Machine-learning estimates, not calculations

formula & theory & remark & work of separation W$_{sep}$ [J/m^2] \\
\hline
Pnma IrSi(011) on Pnma PdSi(011) & surrogate r2SCAN+rVV10 & - & 3.58 \\
cubic LiCl(100) on top of monoclinic In$_2$Ge$_2$O$_7$(010) & surrogate r2SCAN+rVV10 & - & 1.01 \\
hexagonal MoC(10$\bar{1}$0) on top of orthorhombic YF$_3$(010) & surrogate r2SCAN+rVV10 & this method failed a lab check: work of separation & 0.3 \\
tetragonal AlInAs$_2$(112) [zincblende (110)] on top of orthorhombic Sr$_2$Nb$_2$O$_7$(010) & surrogate r2SCAN+rVV10 & - & 0.94 \\